# Output of a DFT surrogate for possibly hypothetical materials (not calculations)

When crystalline OsRh on amorphous Al2O3 with 7 O/nm² between them is calculated with ML-r2SCAN (remark: a learned potential made the glass), the rigid work of separation is 1.27 J m⁻². We ran ML-r2SCAN on ZrV on amorphous ZrO2 (remark: a learned potential made the glass) and found that its rigid work of separation is 4.17 J m⁻². When Al3Ca on amorphous SiO2 is calculated with ML-r2SCAN (remark: a learned potential made the glass), the rigid work of separation is 1.60 J m⁻². We ran ML-r2SCAN on HfSiO4 with a crystalline Mg3Ni overlayer (remark: a learned potential made the glass) and found that its rigid work of separation is 1.65 J m⁻².